Learned estimates of DFT results for possibly hypothetical materials (not first-principles results):

Formula; Functional; Remark; W_sep [J m-2]
molybdenum dioxide (010) [P2₁/c] covered by SrGd₂O₄(100) [Pnma]; ML-r²SCAN+rVV10; this method failed a lab check; 0.83
Ta₅B₆(010) [Cmmm] covered by AgScO₂(011̄2) [R3̄m]; ML-r²SCAN+rVV10; this method failed a lab check; 2.55
P63/mmc Ti(0001) on Pm-3m CsCl(110); ML-r²SCAN+rVV10; this method failed a lab check; 0.67
F-43m CdSe(110) on P42/mcm AgTaF6(102); ML-r²SCAN+rVV10; this method failed a lab check; 0.57
CaGeN₂(001) [I4̄2d] covered by tantalum carbide (100) [Fm3̄m]; ML-r²SCAN+rVV10; this method failed a lab check; 2.13
I41/a CaWO4(001) on R-3m Sr3P2O8(0001); ML-r²SCAN+rVV10; this method failed a lab check; 0.49
Im-3m Na(110) on Pnma Ca3SiO(100), fit 2; ML-r²SCAN+rVV10; this method failed a lab check; 0.59
R-3m Bi2Te3(0001) on Cmcm SrZnOSe(001); ML-r²SCAN+rVV10; this method failed a lab check; 0.34
lanthanum aluminate (110) [Pm3̄m] covered by cobalt aluminate (100) [Fd3̄m], coincidence cell 2; ML-r²SCAN+rVV10; this method failed a lab check; 3.94
InGaP₂(100) [P4̄m2] [zincblende (110)] covered by cuprous chromite (011̄2) [R3̄m]; ML-r²SCAN+rVV10; this method failed a lab check; 0.75
AlGaN₂(010) [Pmc2₁] [wurtzite (10-10)] covered by RbDyS₂(101̄4) [R3̄m]; ML-r²SCAN+rVV10; this method failed a lab check; 0.97
zinc sulfide (110) [F4̄3m] covered by silver cobalt oxide (0001) [P6₃/mmc], coincidence cell 2; ML-r²SCAN+rVV10; this method failed a lab check; 1.11
indium phosphide (100) [F4̄3m] covered by barium oxide (100) [Fm3̄m], coincidence cell 2; ML-r²SCAN+rVV10; this method failed a lab check; 0.96
Fm-3m NdN(100) on P6/mmm TiB2(10-12), fit 2; ML-r²SCAN+rVV10; this method failed a lab check; 2.71
strontium titanate (110) [Pm3̄m] covered by niobium(110) [Im3̄m]; ML-r²SCAN+rVV10; this method failed a lab check; 2.23
mercuric iodide (001) [P4₂/nmc] covered by zinc sulfide (110) [F4̄3m]; ML-r²SCAN+rVV10; this method failed a lab check; 0.22
zirconium dihydride (101) [I4/mmm] covered by gallium antimonide (110) [F4̄3m]; ML-r²SCAN+rVV10; this method failed a lab check; 1.21
gallium phosphide (110) [F4̄3m] covered by lithium oxide (111) [Fm3̄m]; ML-r²SCAN+rVV10; this method failed a lab check; 0.33
Fm-3m Al(110) on Fm-3m NiSi2(110); ML-r²SCAN+rVV10; this method failed a lab check; 1.96
barium calcium tungstate (110) [I4/m] covered by YGe(001) [Cmcm]; ML-r²SCAN+rVV10; this method failed a lab check; 1.48
tantalum hemicarbide (011̄1) [P3̄m1] covered by indium niobate (010) [P2/c]; ML-r²SCAN+rVV10; this method failed a lab check; 2.52
silicon(110) [Fd3̄m] covered by molybdenum phosphide (0001) [P6̄m2], coincidence cell 3; ML-r²SCAN+rVV10; this method failed a lab check; 4.21
Pnma Mg2SiO4(101) on C2/m Ga2O3(100); ML-r²SCAN+rVV10; this method failed a lab check; 1.36
CZTS(001) [I4̄] covered by TmIn₃(100) [Pm3̄m]; ML-r²SCAN+rVV10; this method failed a lab check; 1.98
Ir₃Si(101) [I4/mcm] covered by zinc fluoride (101) [P4₂/mnm]; ML-r²SCAN+rVV10; this method failed a lab check; 1.16
cadmium sulfide (111)A [F4̄3m] covered by magnesium sulfide (100) [Fm3̄m]; ML-r²SCAN+rVV10; this method failed a lab check; 0.54
4H SiC(11-20) on F-43m NiMnSb(111), fit 2; ML-r²SCAN+rVV10; this method failed a lab check; 2.80
SrTiN₂(001) [P4/nmm] covered by aluminum phosphide (110) [F4̄3m]; ML-r²SCAN+rVV10; this method failed a lab check; 0.74
OsAl₂(001) [I4/mmm] covered by germanium telluride (112̄0) [R3m], coincidence cell 3; ML-r²SCAN+rVV10; this method failed a lab check; 1.70
ScPt(110) [Pm3̄m] covered by calcium titanate (010) [Pnma]; ML-r²SCAN+rVV10; this method failed a lab check; 2.21
Fm-3m LaSe(100) on R-3m NaErS2(0001); ML-r²SCAN+rVV10; this method failed a lab check; 0.46
Pm-3m TiRu(110) on Pnma Sb2S3(101); ML-r²SCAN+rVV10; this method failed a lab check; 2.72